Surrogate-model predictions

At the surrogate r2SCAN level, Ca on Ga moving with a neighbouring V_Ga in the +2 charge state in zinc-blende GaSb shows a migration barrier of 1.77 eV.
According to surrogate r2SCAN, C atom at an interstitial site with charge -2 in tetragonal ZrO2 has a diffusion barrier of 1.52 eV.
At the estimated r2SCAN level, Cr_int in the +1 charge state in Al2O3 (corundum) shows a diffusion barrier of 2.93 eV.
At the surrogate r2SCAN level, Bi_C with a neighbouring V_C in charge state 0 in SiC (4H) shows a rate-limiting migration barrier of 5.17 eV.
At the estimated r2SCAN level, vacancy-assisted Ca on Cd sites (with V_Cd), q = -2 in CdTe (zinc-blende) shows a kinetic barrier to long-range diffusion of 1.25 eV.
At the surrogate HSE06 level, interstitial Hf in charge state 0 in Ge (diamond-cubic) shows a migration enthalpy of 1.8 eV.
According to surrogate r2SCAN, Co(i) with charge +1 in cuprite Cu2O has a migration barrier of 0.44 eV.
According to estimated HSE06, La_Zn bound to a nearest-neighbour Zn vacancy carrying total charge -1 in ZnO (wurtzite) has an energy barrier for diffusion (excluding formation) of 1.61 eV.
At the ML-estimated r2SCAN level, Si in interstitial configuration, q = +2 in β-Ga2O3 shows a migration barrier of 1.03 eV.
According to surrogate r2SCAN, interstitial Mo atoms, q = +2 in SnO [P4/nmm] (tetragonal) has a kinetic barrier to long-range diffusion of 1.05 eV.
At the ML-predicted HSE06 level, As migration by the interstitial mechanism in BeO [P63mc] (wurtzite, charge +1) shows a kinetic barrier to long-range diffusion of 1.49 eV.
According to ML-predicted r2SCAN, the +3 state of B on interstitial sites in Si (diamond-cubic) has a migration enthalpy of 0.45 eV.